Predictions of a model fitted to DFT for known or invented materials.

ML-r2SCAN meta-GGA run on La₄Ir₂Cu₅ [P2/m] finished: interband ε2 (1.25 eV) = 28